tetragonal Fe4La2As3Te [P-4m2, No. 115] by ML-r²SCAN -> lowest plasma frequency 1.05 eV
monoclinic ZrHfSc3 [C2/m, No. 12] by ML-r²SCAN -> lowest plasma frequency 1.98 eV
trigonal Ir2ScCa3O9 [P-3m1, No. 164] by ML-r²SCAN -> lowest plasma frequency 0.89 eV
orthorhombic ZnMnTiSi3 [Amm2, No. 38] by ML-r²SCAN -> lowest plasma frequency 1.64 eV
monoclinic Ir2LaCa3 [C2/m, No. 12] by ML-r²SCAN -> lowest plasma frequency 1.96 eV
orthorhombic InTiLa3Sb4 [Ibam, No. 72] by ML-r2SCAN+rVV10 -> lowest plasma frequency 1.24 eV
triclinic W2RhPtCo6Al3 [P1, No. 1] by ML-r²SCAN -> lowest plasma frequency 1.55 eV
tetragonal SnGaAu2Ca [P4/nmm, No. 129] by ML-r²SCAN -> lowest plasma frequency 4.67 eV
tetragonal YLa2Ge2 [P4/mbm, No. 127] by ML-r²SCAN -> lowest plasma frequency 1.64 eV
Rh2Al9 [P21/c] by ML-r²SCAN -> lowest plasma frequency 2.73 eV
monoclinic ZnAlPtCa [C2/m, No. 12] by ML-r²SCAN -> lowest plasma frequency 3.06 eV
tetragonal Zn3In12Sc [P4/mmm, No. 123] by ML-r²SCAN -> lowest plasma frequency 5.57 eV
CaSc4In5 [P4/mmm] by ML-r²SCAN -> lowest plasma frequency 2.09 eV
Cu2Ag5Au4 [P2/m] by ML-r²SCAN -> lowest plasma frequency 5.99 eV
hexagonal Sn3AuPd3Ge2 [P-62m, No. 189] by ML-r²SCAN -> lowest plasma frequency 4.80 eV
monoclinic PtYFe [Cm, No. 8] by ML-r²SCAN -> lowest plasma frequency 2.05 eV